Surrogate-model predictions

ML-predicted r2SCAN+rVV10 gives CoAl(110)/B-terminated aluminium diboride-type ZrB₂(0001) (remark: this method has passed no lab check, and failed one on pairs that react) an interfacial cleavage energy of 4.7 J m⁻².

ML-predicted r2SCAN+rVV10 gives a film of cubic TaIr₃(100) on cubic ZnSe(100) (remark: this method failed a lab check: work of separation) a work of separation (WoS) of 2.8 J m⁻².

ML-predicted r2SCAN+rVV10 gives a film of fcc Rh(110) on tetragonal SrCu₂O₂(101) (remark: this method failed a lab check: work of separation) a work of separation (WoS) of 1.6 J m⁻².

ML-predicted r2SCAN+rVV10 gives Fm-3m Cu(110) on Pnnm PtO2(010) (remark: this method failed a lab check: work of separation) a work of separation (WoS) of 3.2 J m⁻².

ML-predicted r2SCAN+rVV10 gives a film of hexagonal Pr(0001) on rutile IrO₂(110) a work of separation (WoS) of 5.1 J m⁻².

ML-predicted r2SCAN+rVV10 gives a film of bcc Li(110) on tetragonal Pd₄Se(110) a work of separation (WoS) of 2.9 J m⁻².

ML-predicted r2SCAN+rVV10 gives a film of rhombohedral Ba₂PCl(0001) on cubic ZrO₂(111) a work of separation (WoS) of 0.4 J m⁻².

ML-predicted r2SCAN+rVV10 predicts that a film of Td-WTe₂(001) on hexagonal Hf(101̄0) has a work of separation (WoS) of 1.6 J m⁻².

ML-predicted r2SCAN+rVV10 predicts that a film of orthorhombic Ta₅B₆(010) on cubic LiCl(100) (remark: this method failed a lab check: work of separation) has a work of separation (WoS) of 0.3 J m⁻².

ML-predicted r2SCAN+rVV10 predicts that a film of mullite-type Bi₂Al₄O₉(100) on trigonal SrZn₂As₂(101̄1) has a work of separation (WoS) of 0.3 J m⁻².

ML-predicted r2SCAN+rVV10 predicts that Immm Nb3B4(001) on Fm-3m YPo(100) has a work of separation (WoS) of 2.1 J m⁻².

ML-predicted r2SCAN+rVV10 predicts that a film of monoclinic BiVO₄(010) on SiO₂(001) (P4₁2₁2) has a work of separation (WoS) of 2.4 J m⁻².

ML-predicted r2SCAN+rVV10 predicts that a film of hexagonal AuSn(101̄1) on bcc Cr(110) has a work of separation (WoS) of 2.9 J m⁻².

ML-predicted r2SCAN+rVV10 predicts that a film of cubic SrMg(100) on zinc-blende ZnTe(100) (remark: this method failed a lab check: work of separation) has a work of separation (WoS) of 1.5 J m⁻².

ML-predicted r2SCAN+rVV10 predicts that a film of hexagonal Hf₅Ge₃(101̄1) on cubic Fe(110) has a work of separation (WoS) of 3.7 J m⁻².

ML-predicted r2SCAN+rVV10 predicts that a film of cubic BaO(100) on perovskite YScO₃(100) has a work of separation (WoS) of 1 J m⁻².